Task: estimate the ML-r2SCAN+U result for ordered Ba2YMo0.5W0.5O6 (C2/m).
Answer: largest spin magnetic moment in an atom-centered sphere 1.0 μ_B

Q: What does ML-r2SCAN+U give for MnBaSb2O8 (Cmmm)?
A: The largest spin magnetic moment in an atom-centered sphere is 2.6 μ_B.

Task: estimate the ML-r2SCAN+U result for VAl2MnO8 (Cmmm).
Answer: largest spin magnetic moment in an atom-centered sphere 2.4 μ_B

Task: estimate the ML-r2SCAN meta-GGA result for Fe5NbPt6 (Immm).
Answer: largest spin magnetic moment in an atom-centered sphere 3.2 μ_B

Q: What does ML-r2SCAN meta-GGA give for Y3Ni3Ge (C2/m)?
A: The largest spin magnetic moment in an atom-centered sphere is 0.1 μ_B.

Q: What does ML-r2SCAN meta-GGA give for CuRhGa5 (P4/mmm)?
A: The largest spin magnetic moment in an atom-centered sphere is 0.4 μ_B.

Task: estimate the ML-r2SCAN+U result for BaCo(CO3)2 (P-1).
Answer: largest spin magnetic moment in an atom-centered sphere 2.7 μ_B

Task: estimate the ML-r2SCAN meta-GGA result for Sc2Fe2PdPt (Pnma).
Answer: largest spin magnetic moment in an atom-centered sphere 2.8 μ_B

Q: What does ML-r2SCAN meta-GGA give for NbIrSi (Amm2)?
A: The largest spin magnetic moment in an atom-centered sphere is 0.3 μ_B.

Q: What does ML-r2SCAN meta-GGA give for ScCoPt2 (P4/mmm)?
A: The largest spin magnetic moment in an atom-centered sphere is 2.0 μ_B.

Task: estimate the ML-r2SCAN meta-GGA result for Ba5Al10VSnPt4 (Pmm2).
Answer: largest spin magnetic moment in an atom-centered sphere 2.1 μ_B

Task: estimate the ML-r2SCAN meta-GGA result for La3CoGaS7 (Cm).
Answer: largest spin magnetic moment in an atom-centered sphere 2.3 μ_B

Q: What does ML-r2SCAN meta-GGA give for BaMn2F11 (I4/mcm)?
A: The largest spin magnetic moment in an atom-centered sphere is 2.2 μ_B.

Q: What does ML-r2SCAN meta-GGA give for HfNiSi (Amm2)?
A: The largest spin magnetic moment in an atom-centered sphere is 0.2 μ_B.

Q: What does ML-r2SCAN meta-GGA give for Si2IrIn8 (P4/mmm)?
A: The largest spin magnetic moment in an atom-centered sphere is 0.4 μ_B.

Q: What does ML-r2SCAN meta-GGA give for V2Ir12PdPt (P4/mmm)?
A: The largest spin magnetic moment in an atom-centered sphere is 0.5 μ_B.

Q: What does ML-r2SCAN meta-GGA give for ZnGd2PtO5 (P4/mbm)?
A: The largest spin magnetic moment in an atom-centered sphere is 6.9 μ_B.

Q: What does ML-r2SCAN meta-GGA give for PtMnIr6 (P4/mmm)?
A: The largest spin magnetic moment in an atom-centered sphere is 3.4 μ_B.

Task: estimate the ML-r2SCAN+U+rVV10 result for Mn3C9I16Br8 (R-3m).
Answer: largest spin magnetic moment in an atom-centered sphere 4.4 μ_B

Q: What does ML-r2SCAN meta-GGA give for Ba6Fe3SiAg5Sn2 (P4mm)?
A: The largest spin magnetic moment in an atom-centered sphere is 2.9 μ_B.

Q: What does ML-r2SCAN meta-GGA give for TaMnB3 (Cmcm)?
A: The largest spin magnetic moment in an atom-centered sphere is 2.4 μ_B.

Task: estimate the ML-r2SCAN meta-GGA result for VAu8Ga2 (Cm).
Answer: largest spin magnetic moment in an atom-centered sphere 2.2 μ_B

Q: What does ML-r2SCAN+U+rVV10 give for Ag3MoBr2Cl6 (C2/m)?
A: The largest spin magnetic moment in an atom-centered sphere is 1.5 μ_B.

Q: What does ML-r2SCAN meta-GGA give for Sc2CoCa (P4/mmm)?
A: The largest spin magnetic moment in an atom-centered sphere is 1.3 μ_B.

Q: What does ML-r2SCAN meta-GGA give for Ni6Nb5Pd (Immm)?
A: The largest spin magnetic moment in an atom-centered sphere is 0.4 μ_B.

Q: What does ML-r2SCAN meta-GGA give for NbVPd2 (P4/mmm)?
A: The largest spin magnetic moment in an atom-centered sphere is 1.7 μ_B.

Task: estimate the ML-r2SCAN meta-GGA result for YV2Ni9 (P4/mmm).
Answer: largest spin magnetic moment in an atom-centered sphere 0.8 μ_B

Task: estimate the ML-r2SCAN meta-GGA result for Sr2TbCo3Ni4Rh (Immm) (remark: 4f moments left out).
Answer: largest spin magnetic moment in an atom-centered sphere 2.0 μ_B

Q: What does ML-r2SCAN meta-GGA give for Mn2Ni3Sn2 (P-4m2)?
A: The largest spin magnetic moment in an atom-centered sphere is 3.9 μ_B.

Task: estimate the ML-r2SCAN+U+rVV10 result for K3Ag2NiCl9 (P-3m1).
Answer: largest spin magnetic moment in an atom-centered sphere 1.5 μ_B

Task: estimate the ML-r2SCAN meta-GGA result for GdMgRh (P-62m).
Answer: largest spin magnetic moment in an atom-centered sphere 7.2 μ_B

Task: estimate the ML-r2SCAN+U result for CrMoO5 (P-1).
Answer: largest spin magnetic moment in an atom-centered sphere 1.8 μ_B